In place of calculations or measurements, all entries below give a machine-learned model's estimate of what the named method would yield. Some random noise has been added.

Our ML-predicted DFT (r2SCAN) estimate of the interfacial segregation energy for substitutional tellurium on the Si site located at the Si(001)/ScGa2 boundary (remark: an idealized interface) is -1.78 eV.
Estimated interstitial-to-cluster binding energy for a monovacancy with four Si substituted in its first shell in diamond-cubic Ge (Fd-3m) with the palladium interstitial attached (remark: all defects neutral) (ML-predicted hybrid DFT (HSE06)): 4.4 eV.
We consider Re on Sc's site next to interstitial N in cubic Sc2O3 (Ia-3), for which the ML-predicted hybrid DFT (HSE06) complex binding energy for neutral defects (> 0 is attractive) is 2.8 eV.
The interfacial work of separation obtained with ML-predicted DFT (r2SCAN) for an overlayer of TiAl(101) on LiCl(110) (rock salt type) with a sheet density of 1.3e15 carbon atoms per cm² at the buried interface (remark: not checked against measurements) is 0.65 J m-2.
Method: ML-predicted hybrid DFT (HSE06); property: pairing energy (neutral defects, energy cost of separating the pair); structure: a pair made of a F dopant on a Ge site and a W dopant on a Ge site in zinc blende Si0.5Ge0.5 (compositionally ordered alloy); value: 1.60 eV.
With the ML-predicted hybrid DFT (HSE06) functional, the binding energy (positive if they attract) (between neutral defects) for S_O-Zrᵢ in theta-Al₂O₃ works out to -1.19 eV.
System: S on O's site next to Se on O's site in monoclinic HfO2 (P21/c); functional: ML-predicted hybrid DFT (HSE06); pairing energy (neutral pair from neutral constituents, > 0 is attractive): 0.2 eV.
The separation energy per unit area (after relaxation, impurity kept on the side that minimizes the energy) that ML-predicted DFT (r2SCAN) assigns to the In(101)/Al2O3(0001) (corundum structure) interface after the addition of 3.8e14 chlorine atoms per square centimetre (remark: not checked against measurements) is 0.94 J m-2.
ML-predicted hybrid DFT (HSE06) complex binding energy for neutral defects (> 0 is attractive) for Bi on Hf's site next to interstitial Co in monoclinic HfO2 (P21/c): 1.5 eV.
At the ML-predicted hybrid DFT (HSE06) level, the binding energy of the complex (positive = bound) for neutral defects for the complex formed by a silicon-on-oxygen substitution and a bismuth-on-zinc substitution in ZnO is 2.0 eV.
The ML-predicted DFT (r2SCAN) data give the interfacial segregation energy for an interstitial vanadium atom located at the SiGe(110)/GdSi boundary (remark: an idealized interface) as -3.9 eV.
Estimated work of separation (relaxed, with the impurity staying on whichever surface gives the lower energy) for an interface holding a sheet density of 6.8e14 sulfur atoms per cm² between Ba(110) and Ni2Si(100) (Co2Si type) (remark: not checked against measurements) (ML-predicted DFT (r2SCAN)): 1.5 J m-2.
According to ML-predicted hybrid DFT (HSE06), the binding energy (positive if they attract) (between neutral defects) for the hydrogen-vacancy pair (H_i–V_F) in cubic calcium fluoride equals 1.44 eV.
The short answer is that the ML-predicted DFT (r2SCAN) dopant segregation energy (best interface site relative to the semiconductor interior, negative if the interface is preferred) for the Bi_Si substitutional defect at the buried interface of La3In-covered SiGe(110) (remark: an idealized interface) is -1.4 eV.
Question: For the gallium-on-Ge substitution where Ca5Si3 (relaxed from COD 1525743) meets Ge(111) (remark: an idealized interface), what is the interfacial segregation energy (energy at the preferred interface site, taking the semiconductor interior as zero) in ML-predicted DFT (r2SCAN)? Answer: -0.1 eV.
Question: For tungsten at an interstitial site at the interface of Si3Ge(001) with an overlayer of amorphous Al2O3 (remark: an idealized interface; a learned potential made the glass), what is the segregation energy (best interface site versus semiconductor bulk, negative values favour pile-up) in ML-predicted DFT (r2SCAN)? Answer: 0.21 eV.
What does ML-predicted hybrid DFT (HSE06) give for the pair binding energy for neutral defects (positive = bound) of Be on Si's site next to Ta on Si's site in zinc-blende SiGe (F-43m, an ordered alloy)? 1.13 eV.
We consider a single gallium atom replacing Si located at the Si(111)/W boundary (remark: an idealized interface), for which the ML-predicted DFT (r2SCAN) segregation energy per dopant atom is -0.5 eV.
